Estimated by a model fitted to DFT

| crystal | space group | system | method | remark | result |
|---|---|---|---|---|---|
| Ge | - | substitutional F on the Ge sublattice diffusing with a Ge vacancy in the -1 charge state, diamond-cubic | surrogate HSE06 | - | long-range migration barrier 1.43 eV |
| h-BN | - | Re occupying one B site paired with the O_i defect at nearest-neighbour distance | ML-predicted HSE06 | shallow levels aren't counted | thermodynamic +1/0 level above the valence band 2.35 eV |
| wurtzite BeO | - | nearest-neighbor pair of a H_i interstitial and tungsten in place of one beryllium atom | ML-estimated HSE06 | shallow levels aren't counted | location of ε(+3/+2) above the valence band edge 3.02 eV |
| Si2N2O | Cmc21 | migration of interstitial bismuth, orthorhombic, charge +1 | ML-estimated r2SCAN | - | migration barrier 0.87 eV |
| WC-type TaN | - | Y(N) diffusing via V(N) | ML-r2SCAN | - | kinetic barrier to long-range diffusion 4.57 eV |
| zinc-blende InP | - | Fe on In's site next to interstitial F | ML-predicted HSE06 | - | energy lowering upon pairing, Fe_In(-1) + F_i(-1) → Fe_In–F_i(-2) -0.28 eV |
| zinc-blende SiGe | F-43m | B on Si's site next to interstitial Li, an ordered alloy | ML-predicted HSE06 | - | complex binding energy, B_Si(-1) + Li_i(+1) → B_Si–Li_i(0) 0.36 eV |
| CdTe | F-43m | Br migration by the vacancy mechanism, zinc-blende, on Te's site, paired with a vacancy of Te, charge +3 | ML-estimated HSE06 | - | migration enthalpy 1.13 eV |
| crystalline InGaZnO4, with Ga and Zn ordered in rows | - | Ca_Ga-Ge_Ga complex | estimated HSE06 | shallow levels aren't counted | +1/0 thermodynamic level (from VBM) 0.24 eV |
| β-Si3N4 | - | In_Si-Si_N complex | surrogate HSE06 | - | stabilization energy of the pair in In_Si(-1) + Si_N(-1) → In_Si–Si_N(-2) -0.49 eV |
| zinc-blende GaP | - | diffusing Ta interstitials [+1] | surrogate r2SCAN | - | migration barrier 1.52 eV |
| Al2O3 | - | As_O with a neighbouring V_O in charge state -1, θ-phase | ML-HSE06 | - | migration barrier 4.27 eV |
| monoclinic ZrO2 | P21/c | nearest-neighbor pair of a H interstitial and Te in place of one O atom | estimated HSE06 | - | binding energy of the -1 complex 0.47 eV |
| 2H-WS2 | - | complex of Se on the S site and interstitial H | estimated HSE06 | shallow levels aren't counted | +1/-1 level below the conduction band minimum 0.38 eV |
| monoclinic HfO2 | P21/c | nearest-neighbour pair of the Ti-on-Hf substitution and interstitial Cu | ML-estimated HSE06 | shallow levels aren't counted | -1/-2 ionization level above the VBM 5.28 eV |
| diamond cubic Si | Fd-3m | nearest-neighbour pair of the S-on-Si substitution and the Cu interstitial | ML-estimated HSE06 | - | complex binding energy for total charge 0 1.14 eV |
| Hf0.5Zr0.5O2 in hafnia's polar orthorhombic form, with Hf and Zr in alternate (001) planes | - | complex of the Y-on-Zr substitution and the Na-on-Zr substitution at nearest-neighbour separation | surrogate HSE06 | shallow levels aren't counted | thermodynamic -1/-2 level above the valence band 1.26 eV |
| wurtzite GaN | P63mc | lanthanum atom occupying a gallium site next to molybdenum in place of one gallium atom | ML-predicted HSE06 | - | complex binding energy, La_Ga(0) + Mo_Ga(0) → La_Ga–Mo_Ga(0) 0.24 eV |
| MgO | Fm-3m | migration of interstitial chromium, rock-salt, charge 0 | ML-r2SCAN | - | hopping barrier for long-range diffusion 0.61 eV |
| molybdenite (MoS2) | P63/mmc | one In atom in place of a host Mo atom with the O_S substitutional defect as its nearest neighbour | surrogate HSE06 | - | binding energy (positive if they attract) (Fermi level at the conduction band's bottom) 0.31 eV |
| rutile SnO2 | - | complex of substitutional Be on the Sn sublattice and Zr substituting for Sn | estimated HSE06 | - | fixed-charge binding energy for Be_Sn(-1) + Zr_Sn(0) → Be_Sn–Zr_Sn(-1) 0.46 eV |
| rutile TiO2 | P42/mnm | In_Ti substitution paired with a Zn_Ti substitution | ML-predicted HSE06 | - | binding energy (positive if they attract) (In_Ti(0) + Zn_Ti(0) → In_Ti–Zn_Ti(0)) 0.42 eV |
| hafnon (HfSiO4) | - | single Sr atom replacing Hf and a single Si atom replacing O on neighbouring sites | surrogate HSE06 | - | binding energy of the complex formed via Si_O(+6) + Sr_Hf(-2) → Si_O–Sr_Hf(+4) 4.59 eV |
| low quartz (SiO2) | - | substitutional As on the Si site and one K atom in an interstitial position side by side | surrogate HSE06 | - | charge-neutral pair binding energy 4.86 eV |